Properties predicted by machine learning (not calculations).

Within ML-r2SCAN with HSE06's shift, amorphous Te74La18Ta8 oxide (remark: a learned potential made the glass; this method failed a lab check) is found to have an estimated Tauc gap of 3.74 eV. Within an ML model of a dielectric-dependent hybrid + spin-orbit coupling, a KNbO₃/SrZrO₃ heterostructure on a (001) PbSnO₃ substrate (remark: this method failed a lab check) is found to have a hole barrier from the first layer into the second of 0.70 eV. Within an ML model of a dielectric-dependent hybrid + spin-orbit coupling, LaAlO3/PbTiO3 on NdGaO3(001) (remark: this method failed a lab check) is found to have an electron barrier from the first layer into the second of -1.98 eV. The S–La antisite pair in monoclinic BiLa₃S₆ in P2₁/m (charge: 0) was studied in ML-r2SCAN+rVV10, where its energy to exchange two nearby atoms equals 4.61 eV. Within ML-HSE06 + spin-orbit coupling, Al0.0625Ga0.9375As0.625P0.375/In0.4375Ga0.5625As0.4375P0.5625 on GaAs(110) (remark: this method failed a lab check) is found to have an electron barrier from the first layer into the second of -0.17 eV. Within ML-r2SCAN+rVV10, a neutral vacant In site (Va_In) in monoclinic ordered In₀.₅Ga₀.₅Se₀.₅S₀.₅ in C2/m (In-rich growth conditions) is found to have a formation energy of 2.46 eV. tetragonal RuSi₂Y₂ in P4/mbm was studied in ML-revTPSS, where its estimated band gap equals 0.00 eV. A vacant Po site (Va_Po) in orthorhombic Po₂Sn in Fdd2 was studied in ML-r2SCAN+rVV10 with HSE06 band edges (remark: further charges may be stable), where its transition level above valence band (0/-1) equals 0.43 eV. CaDyCr6AgGe7 in Pmc21 was studied in ML-r2SCAN, where its mean linear thermal expansion at 300 K equals 15.2 ppm/K. Within ML-r2SCAN+rVV10, Fe(110)/CrB-type YSi(010) (remark: this method failed a lab check) is found to have a work of separation of 2.71 J/m². Within ML-r2SCAN+rVV10, glassy Sb₀.₂₂Te₀.₄₃Se₀.₀₆S₀.₂₉ (remark: a learned potential made the glass) is found to have a Young's modulus of 19.9 GPa. Within ML-r2SCAN, orthorhombic As₂BeSr in Fmm2 is found to have a shear modulus of 36.7 GPa. Within ML-HSE06, a C dopant on a P site (C_P) in tetragonal MgP₂Si in I4̄2d (remark: further charges may be stable) is found to have a transition level above valence band (0/-1) of 0.33 eV. B1 MgO(100)/monoclinic Y₂SiO₅(101̄) was studied in ML-r2SCAN+rVV10 with HSE06 band edges, where its valence offset (film less substrate) equals 0.92 eV. an InN/CdₓMg₁₋ₓS (x = 0.5625) heterostructure on a (001) InP substrate was studied in ML-HSE06 + spin-orbit coupling (remark: this method failed a lab check), where its hole barrier from the first layer into the second equals 1.36 eV. hexagonal InLaNi₅ in P6₃/mmc was studied in ML-r2SCAN, where its bulk modulus equals 132 GPa.